Crystal, Space group, Case, Functional, Remark, Result
Pt2Si (100) [I4/mmm] deposited on CaS (100) [Fm-3m], -, -, ML-r²SCAN+rVV10 with HSE06 band edges, this method failed a lab check, Ec − EF at the interface 1.2 eV
Ru2Ge3 (ruthenium germanide), P-4c2, "Ge/Ru site exchange, charge: 0", ML-r2SCAN meta-GGA, -, swap energy ΔE_swap for two nearby atoms 4.7 eV
ScAl2Se4 (scandium aluminum selenide), P-3m1, -, ML-HSE06 hybrid DFT, -, predicted E_gap 0.3 eV
amorphous HfO2-TiO2-Y2O3 (molar ratio 73.8:19.3:7), -, -, ML-r²SCAN+rVV10, a learned potential made the glass, tensile modulus 141 GPa
SnNiFe3NbAs6O24, R3, -, ML-r²SCAN+U, -, hole effective mass mp* 13 m_0
lead in iridium at 600 K, -, -, ML-r2SCAN meta-GGA, -, grain boundary segregation free energy -1.3 eV
Li3Mn3As2N, Cmmm, (110) surface, ML-r2SCAN meta-GGA, -, ionization potential (IP) 3.1 eV
Ta3B2N, P4132, (111) face, ML-r2SCAN meta-GGA, -, surface energy σ 2.9 J/m2
Zn3BeTe4 (zinc beryllium telluride), I-42m, native Te interstitial, ML-r²SCAN+rVV10 with HSE06 band edges, further charges may be stable, charge-state transition level (+/0) referenced to the VBM 0.3 eV
Ni9Te2S4, P321, -, ML-DFT (PBEsol), -, bulk modulus B0 137 GPa
Cr3PoBr7, P3m1, -, ML-r²SCAN+U+rVV10, -, electron effective mass m* 1.6 m_0
TlBa2BO3F2, R32, -, ML-r2SCAN meta-GGA, -, high-frequency dielectric constant 3.1
I in Ni at 800 K, -, -, ML-r2SCAN meta-GGA, -, grain boundary segregation free energy -1.3 eV
MoSiP2S, C2/c, -, ML-r²SCAN+rVV10, without LO-TO splitting, highest Γ-point phonon frequency 564 cm^-1
Y(0001) on B-ended AlB2(0001) (aluminium diboride structure), -, -, ML-r²SCAN+rVV10, this method failed a lab check, work of separation 4.6 J/m2
cobalt hydroxychloride, C2/m, -, ML-HSE06 hybrid DFT, -, predicted E_gap 4.3 eV
A15 Nb3Sb, -, (100) face, ML-r2SCAN meta-GGA, -, surface energy σ 2.2 J/m2
Cs2FeZrTe4 (cesium iron zirconium telluride), P21, -, ML-r²SCAN+rVV10, -, electron effective mass m* 4 m_0
MnSiTi2, I4/mmm, "neutral missing Mn atom, Mn-rich", ML-r2SCAN meta-GGA, -, formation enthalpy 1.1 eV
FrIrF6 (francium iridium fluoride), C2/m, -, ML-r2SCAN meta-GGA, -, hole effective mass mp* 28 m_0
face-centered cubic protactinium, -, isolated Ti impurity, ML-r2SCAN meta-GGA, -, solution enthalpy referenced to the pure solute element 0.3 eV
Bi (0001) on HfSi (210), -, -, ML-r²SCAN+rVV10, this method failed a lab check, work of separation 0.9 J/m2
Bi (0001) on Y2SiO5 (001), -, -, ML-r²SCAN+rVV10, this method failed a lab check, work of separation 0.4 J/m2
amorphous La2O3-SiO2-TiO2 (molar ratio 42.9:42.9:14.3), -, -, ML-HSE06 hybrid DFT, a learned potential made the glass, predicted Eg (with band tails) 5.1 eV